Formula  Symmetry  Functional  Result
InPaBr6  #12  ML-DFT-r2SCAN  clamped-ion dielectric permittivity ε(∞) 4.13
CaCrTeO6  #149  ML-DFT-HSE06  clamped-ion dielectric permittivity ε(∞) 3.84
Zn2MnTa2O8  #15  ML-DFT-r2SCAN  clamped-ion dielectric permittivity ε(∞) 4.54
KNaCuP2O7  #14  ML-DFT-r2SCAN  clamped-ion dielectric permittivity ε(∞) 2.61
CsZnYTe3  #63  ML-DFT-r2SCAN  electronic dielectric permittivity ε_el (r2SCAN meta-GGA) 5.99
BeP2N4  #122  ML-DFT-HSE06  clamped-ion dielectric permittivity ε(∞) 4.35
Mg2NbN3  #36  ML-DFT-r2SCAN  clamped-ion dielectric permittivity ε(∞) 5.14
OsPdS4  #5  ML-DFT-r2SCAN  electronic dielectric permittivity ε_el (r2SCAN meta-GGA) 17.2
MgSi4GeC4  Pnma  ML-DFT-r2SCAN  clamped-ion dielectric permittivity ε(∞) 7.90
Cu2ZnSiSe3O  #8  ML-r2SCANh  clamped-ion dielectric permittivity ε(∞) 6.45
C2H10F10Re2Np2  #2  ML-r2SCAN+rVV10 and HSE06  clamped-ion dielectric permittivity ε(∞) 2.97
CdBeSe2  #8  ML-r2SCAN and r2SCAN+rVV10  clamped-ion dielectric permittivity ε(∞) 6.13
FeIn2Al2O6N  #186  ML-DFT-HSE06  clamped-ion dielectric permittivity ε(∞) 4.15
Sc2V2O7  P-1  ML-r2SCAN+U and HSE06  clamped-ion dielectric permittivity ε(∞) 4.74
Cu2ScSbO6  #146  ML-DFT-HSE06  clamped-ion dielectric permittivity ε(∞) 4.41
Ba2MgPuO6  Fm-3m  ML-DFT-HSE06  clamped-ion dielectric permittivity ε(∞) 4.27
BaLaCuTeS2  #14  ML-DFT-r2SCAN  clamped-ion dielectric permittivity ε(∞) 6.69
La3LuO6  Ia-3  ML-r2SCAN+U  clamped-ion dielectric permittivity ε(∞) 3.95
CdRh2Se4  #227  ML-DFT-HSE06  clamped-ion dielectric permittivity ε(∞) 11.7
CoHfV2O8  #71  ML-HSE06, on the structure from r2SCAN+U  clamped-ion dielectric permittivity ε(∞) 4.45
Sr2Ge3O8  #12  ML-DFT-r2SCAN  electronic dielectric permittivity ε_el (r2SCAN meta-GGA) 3.42
AgHgVO4  #15  ML-DFT-r2SCAN  clamped-ion dielectric permittivity ε(∞) 5.03
Li2Ca2Si2O7  I-42m  ML-r2SCANh  clamped-ion dielectric permittivity ε(∞) 2.77
Rb2PdP2  #63  ML-DFT-HSE06  clamped-ion dielectric permittivity ε(∞) 5.90